Surrogate-model predictions for possibly hypothetical materials (not first-principles results)

Nb3AuC2 (space group P63/mmc) was studied in ML-r2SCAN, where its formation energy equals -0.5 eV per atom.

the interface between lithium(110) and cobalt disilicide (110) was studied in ML-r2SCAN+rVV10 (remark: this method failed a lab check), where its work of separation equals 2.5 J/m².

Within ML-r2SCAN+rVV10, C15H22N2 (space group Pm) (remark: without LO-TO splitting) is found to have a highest zone-center phonon of 3267 cm⁻¹.

Within ML-r2SCAN, a (111̄) slab of Hf₅BeBa₂₄O₃₆ (space group P1̄) is found to have an adsorption energy of H by r2SCAN of -1.2 eV.

Within ML-r2SCAN+rVV10, CuHfF₆·4H₂O (space group P2₁/c) is found to have a hole mass of 26 m_e.

Within ML-DD-r2SCANH with spin-orbit coupling, Ag2HgCl4 (space group Fd-3m) is found to have a predicted band gap of 2.8 eV.

Within ML-r2SCAN, In₂Ba₃ (space group P4₃2₁2) is found to have a bulk modulus of 20 GPa.

Within ML-r2SCAN+rVV10 with HSE06 band edges, P4/nmm ZrSiSe(001) on C2/m ZnV2O6(10-1) (remark: this method failed a lab check) is found to have an electron barrier of 0.5 eV.

β-Al1.25In0.5Ga0.25O3/β-AlIn0.5Ga0.5O3 on β-Ga2O3(001) was studied in an ML model of a dielectric-dependent hybrid with spin–orbit coupling (remark: this method failed a lab check), where its hole barrier from the first layer into the second equals -0.2 eV.

amorphous Si76Sr24 oxynitride with 9% N was studied in ML-r2SCAN with HSE06's shift (remark: a learned potential made the glass; this method failed a lab check), where its predicted Tauc gap equals 5.9 eV.

A S self-interstitial (Sᵢ) in Na₃BS₃ (space group Pnma) was studied in ML-r2SCAN with HSE06 band edges (remark: further charges may be stable), where its transition level above valence band (+1/0) equals 0.4 eV.

A (001) slab of FeMg₄SrN₄ (space group P2₁) was studied in ML-r2SCAN+rVV10, where its surface energy equals 1.1 J/m².